ML estimates for materials that may not exist (not first-principles results)

According to ML-r2SCAN+rVV10, a PtBa6(10-11) slab (R-3, rhombohedral) has a work function Φ of 2.4 eV.

At the ML-r2SCAN level, the (10-11) surface of Mo6Nb (R-3) shows a work function Φ of 3.9 eV.

According to ML-r2SCAN, an A15 Nb3Rh(110) slab has a work function Φ of 3.9 eV.

According to ML-r2SCAN, an InSbSe(100) slab (P213, cubic) has a work function Φ of 4.6 eV.

At the ML-r2SCAN level, an Ag2CdIn(001) slab (Pmm2, orthorhombic) shows a work function Φ of 4.2 eV.

According to ML-r2SCAN, a CaNbAl11(001) slab (C2/m, monoclinic) has a work function Φ of 4.0 eV.

At the ML-r2SCAN level, a Ti2GdO(111) slab (P4/nmm, tetragonal) shows a work function Φ of 3.2 eV.

At the ML-PBEsol level, the (100) surface of Al4Ge3 (Fd-3m) shows a work function Φ of 4.5 eV.

At the ML-r2SCAN level, a Ti5Mn4Cu(001) slab (P4/mmm, tetragonal) shows a work function Φ of 4.0 eV.

According to ML-r2SCAN+rVV10, a V5Si4(011) slab (Pnma, orthorhombic) has a work function Φ of 4.5 eV.

At the ML-r2SCAN level, a Zn2In(101) slab (I4/mmm, tetragonal) shows a work function Φ of 4.2 eV.

At the ML-r2SCAN level, the (010) surface of Zr3AlAg5 (Cmcm) shows a work function Φ of 4.2 eV.